Surrogate-model predictions

ML-estimated HSE06 gives the Be_Si-F_i pair in 3C-SiC an energy lowering upon pairing, Be_Si(-1) + F_i(+1) → Be_Si–F_i(0) of 2.45 eV.
ML-predicted HSE06 gives Be on Al's site next to Ti on Al's site in sapphire (Al2O3) a binding energy (positive if they attract) (Be_Al(+1) + Ti_Al(+1) → Be_Al–Ti_Al(+2)) of -0.06 eV.
estimated r2SCAN gives the interstitial Pd atom, q = +1 in ZnTe in F-43m (zinc-blende) an activation energy for migration of 0.3 eV.
estimated HSE06 gives Ga in place of one N atom paired with substitutional Mg on the Si sublattice in Si2N2O in Cmc21 a binding energy (attraction positive) for Ga_N(+3) + Mg_Si(+1) → Ga_N–Mg_Si(+4) of 5.19 eV.